Estimated by a model fitted to DFT

HgIn(011̄2)/Co₂Si(100) / ML-r2SCAN+rVV10 / work of separation: 2.5 J/m²
hexagonal Co(101̄0)/GdTaO₄(010) / ML-r2SCAN+rVV10 (remark: this method failed a lab check: work of separation) / work of separation: 1.2 J/m²
P-6m2 NbN(10-12) on P-3m1 SrZn2P2(10-11) / ML-r2SCAN+rVV10 (remark: this method failed a lab check: work of separation) / work of separation: 1.7 J/m²
I4/mcm Ni2B(211) on I4/mmm Ba2ZnN2(110) / ML-r2SCAN+rVV10 (remark: this method failed a lab check: work of separation) / work of separation: 1.9 J/m²
Ni₂Si(001)/TiIr₃(111) / ML-r2SCAN+rVV10 / work of separation: 4.6 J/m²
NiAl(110)/Nb₃Ge(110) / ML-r2SCAN+rVV10 / work of separation: 3.9 J/m²
FeNi₃(100)/Au(100) / ML-r2SCAN+rVV10 / work of separation: 3.4 J/m²
Pnma CaH2(001) on Pmmm KAuO2(001) / ML-r2SCAN+rVV10 / work of separation: 0.2 J/m²
YCo₅(0001)/Nb(110) / ML-r2SCAN+rVV10 / work of separation: 4.4 J/m²
Hf(0001)/TiSi₂(001) [Fddd] / ML-r2SCAN+rVV10 / work of separation: 4 J/m²
NdAlO₃(112̄0)/Ba₃SiO₅(001) / ML-r2SCAN+rVV10 / work of separation: 1.1 J/m²
P4/mmm Sr2Nb5O9(001) on Cmcm TaB(111) / ML-r2SCAN+rVV10 / work of separation: 1.8 J/m²
Ta₂N(0001)/Re(0001) / ML-r2SCAN+rVV10 / work of separation: 6 J/m²
Pm-3m FeRh(100) on Pbca PdSe2(001) / ML-r2SCAN+rVV10 (remark: this method failed a lab check: work of separation) / work of separation: 2.6 J/m²
CoAl(110)/trigonal SiO₂(011̄1) / ML-r2SCAN+rVV10 (remark: this method failed a lab check: work of separation) / work of separation: 2 J/m²
HfN(100)/Cs(110) / ML-r2SCAN+rVV10 / work of separation: 0.3 J/m²